A fitted model's guesses for real and hypothetical materials (not simulated directly)

| Crystal | Space group | Case | Theory | Remark | Result |
|---|---|---|---|---|---|
| NbH₂ on top of ZnO(0001̄) | - | - | ML-r²SCAN with HSE06 band edges | this method failed a lab check | electron barrier 0.26 eV |
| a-Hf₀.₆Sm₀.₄O₁.₅₄N₀.₁₇/GaN heterojunction | - | - | ML-r²SCAN with hybrid band edges | a learned potential made the glass; this method failed a lab check; 4f levels left out | electron barrier 1.56 eV |
| Mg-Pd-Pt compound Mg₃PdPt₂ | P4/mmm | - | ML-r2SCAN meta-GGA | - | plasma frequency 6.66 eV |
| W-B-O-N glass (cation ratio W:B = 55:45, N/(N+O) = 0.1) | - | - | ML-r²SCAN+rVV10 | a learned potential made the glass | density 4.81 g/cm³ |
| a-Sc₀.₈Ta₀.₂O₁.₂₄N₀.₃₁/GaN heterojunction | - | - | ML-r²SCAN with hybrid band edges | a learned potential made the glass; this method failed a lab check | electron barrier 1.23 eV |
| Li4Ag2PNO8 | P21/c | - | ML-r2SCAN meta-GGA | - | hole mass 3.9 m_e |
| junction between GaAs₁₋ₓPₓ (x = 0.6875) and In₀.₆₂₅Ga₀.₃₇₅As₀.₀₆₂₅P₀.₉₃₇₅ (substrate: In₀.₅₆₂₅Al₀.₄₃₇₅P(001)) | - | - | ML-HSE06 + SOC | this method failed a lab check | hole barrier from the first layer into the second 0.25 eV |
| junction between YScO₃ and KTaₓNb₁₋ₓO₃ (x = 0.5) (substrate: YSc₀.₂₅In₀.₇₅O₃(001)) | - | - | an ML model of a dielectric-dependent hybrid + SOC | this method failed a lab check | hole barrier from the first layer into the second -0.13 eV |
| single-layer phosphorene in contact with Cu₃Au(111) | - | - | ML-r²SCAN+rVV10 with HSE06 band edges | this method failed a lab check | electron barrier 0.45 eV |
| barium gallium bismuth oxide Ba₂Ga₂Bi₄O₁₁ | I4/mcm | - | ML-r²SCAN+U and HSE06 | - | static dielectric constant 29.7 |
| RaGeF₆ | F4̄3m | - | ML-r2SCAN meta-GGA | - | predicted band gap 7.11 eV |
| Ba2SrO3 | Immm | interstitial H | ML-HSE06 hybrid DFT | further charges may be stable | transition level above valence band (+1/0) 3.02 eV |
| SrHf0.5Ti0.5O3/AgTaO3 on Y0.5Bi0.5LuO3(001) | - | - | an ML model of a dielectric-dependent hybrid + SOC | this method failed a lab check | electron barrier from the first layer into the second -0.69 eV |
| Sr₃Ta₄Ti₂NO₁₃ | Cm | - | ML-HSE06 hybrid DFT | - | predicted band gap 0.00 eV |
| zinc molybdenum oxide Zn₃Mo₂O₉ | P2₁/m | interstitial hydrogen atom | ML-DD-RSH-CAM | further charges may be stable | transition level above valence band (0/-1) 5.63 eV |
| calcium silver gold germanide CaAgAu₂Ge₂ | P3̄m1 | - | ML-r2SCAN meta-GGA | - | plasma frequency 5.59 eV |
| hafnium cobalt germanide Hf₄Co₄Ge₇ | I4/mmm | (1 0 0) slab | ML-r2SCAN meta-GGA | - | surface energy 1.76 J/m² |
| amorphous As43Ge19Si5Se33 | - | - | ML-r²SCAN+D3 | a learned potential made the glass | formation energy -0.04 eV/atom |
| Pd-Mn-Au compound PdMn₅Au₂ | Cm | - | ML-r2SCAN meta-GGA | - | plasma frequency 3.14 eV |
| Cu₃Au(111)/Al₂O₃(0001) (corundum type) stack | - | - | ML-r²SCAN+rVV10 with HSE06 band edges | - | electron barrier 5.33 eV |
| Th-Bi-Pd compound ThBiPd₂ | P4/mmm | - | ML-DFT (PBEsol) | - | bulk modulus 117 GPa |
| barium magnesium bismuth fluoride BaMgBiF | P4/nmm | lanthanum-on-barium substitution, in the growth that favours it most | ML-r²SCAN+rVV10 with HSE06 band edges | further charges may be stable | formation energy with Fermi level in mid gap 0.09 eV |
| barium scandium carbide Ba₃Sc₉C₂₀ | Pbca | - | ML-r2SCAN meta-GGA | - | formation energy -0.36 eV per atom |
| amorphous SiO2/HfO2 with an oxide layer of 75% Ga and 25% P | - | - | ML-r2SCAN meta-GGA | a learned potential made the glass; this method failed a lab check; the HfO2 is largely crystalline | threshold shift -0.002 V |